# Values estimated by a neural network

Ra3Ca2Si3SnGePt4 [P-1] | ML-DFT-r2SCAN | volume per atom: 26 Å^3/atom
FeGe₇Ir₉Pt₇ [P2/m] | ML-DFT-r2SCAN | saturation magnetic polarisation Js: 0.03 T
S₄F₅N₉Zn [P2₁/c] | ML-r2SCAN+rVV10 | K/μ: 2.0
Gd₂Ti₃Te₅As₅ [Pbcm] | ML-r2SCAN+rVV10 | C33: 120 GPa
Mg₃TaMn₈ [I4/mmm] | ML-DFT-r2SCAN | volume scaling exponent of the magnetic moment: 0.9
CdBr₂ (cadmium dibromide) [P4₂/nmc] | ML-r2SCAN+rVV10 | F_vib(100 K): 8 meV/atom
Fr₁₂Pu₃V₃Zn₂O₂₃ [I4] | ML-r2SCAN+U shifted to the HSE06 gap | 589 nm refractive index: 1.9
ScZnMg [P-6m2] | ML-DFT-r2SCAN | min. plasma freq.: 4.3 eV
Na₄NiMo₃P₇O₂₅ [R3] | ML-r2SCAN+U | maximum atomic magnetic moment μ_max: 1.9 μB
RbPaOS2 [Pbcm] | ML-r2SCAN shifted to the HSE06 gap | estimated absorption threshold measured from the band-gap energy: 0.13 eV
Cr2CoBi2 [Cm] | ML-r2SCAN+rVV10 | abs(P(EF)): 2 %
ScTiPt₂ [P2₁/m] | ML-DFT-r2SCAN | R at λ = 650 nm: 54 %